ML tin monosulfide supported on niobium disulfide | ML-r2SCAN+rVV10 with HSE06 band edges (remark: this method failed a lab check) | electron barrier: 1.88 eV
hexagonal palladium silicide (101̄0)/tetragonal bismuth oxychloride (001) junction | ML-r2SCAN+rVV10 (remark: this method failed a lab check) | work of separation: 0.45 J/m²
tetragonal niobium phosphide (001)/cubic germanium(110) junction, fit 2 | ML-r2SCAN+rVV10 (remark: this method failed a lab check) | work of separation: 3.25 J/m²
Cmcm ZrSi(010) on Fm-3m SrO(100) | ML-r2SCAN+rVV10 (remark: this method failed a lab check) | work of separation: 0.88 J/m²
trigonal CaAs₂O₆ [P3̄1m], interstitial As, optimal growth conditions for forming the defect | ML-r2SCAN with HSE06 band edges (remark: further charges may be stable) | formation energy with Fermi level in mid gap: 4.32 eV
cubic CrMnIrGe [F4̄3m] | ML-r2SCAN | shear modulus: 71 GPa
amorphous Ag5Se68Sn27 | ML-r2SCAN with HSE06's shift (remark: a learned potential made the glass; this method failed a lab check) | estimated Tauc gap: 0.92 eV
iridium(001) deposited on tantalum pentoxide (100) (B-type pentoxide type) | ML-r2SCAN+rVV10 with HSE06 band edges | electron barrier: 1.53 eV
IrY gate on a-HfO₂ | ML-r2SCAN (remark: a learned potential made the glass; this method failed a lab check) | effective work function: 3.45 eV
hexagonal Sc₄MgN₃ [P6₃/mmc] | ML-HSE06 | estimated band gap: 0.00 eV
TaMoN on a 3C-SiC(001) substrate | ML-r2SCAN with HSE06 band edges (remark: this method failed a lab check) | electron barrier: 0.46 eV
tetragonal SrNb₂Cu [I4/mmm], neutral Cu vacancy defect, copper chemical potential at its upper limit | ML-r2SCAN | defect formation energy: 1.03 eV
ScAl3N4 [Cm], (10-1) surface | ML-r2SCAN | surface energy: 1.95 J/m²
Fm-3m Au(111) on C2/c CaGa4O7(100) | ML-r2SCAN+rVV10 with HSE06 band edges (remark: this method failed a lab check) | electron barrier: 2.25 eV
bilayer TlHg₅I₁₁ | ML-r2SCAN+rVV10 (remark: this method failed a lab check) | work of separation: 0.263 J/m²
(110) orthorhombic AgS₅ surface [Cmcm] | ML-r2SCAN+rVV10 | work function: 5.09 eV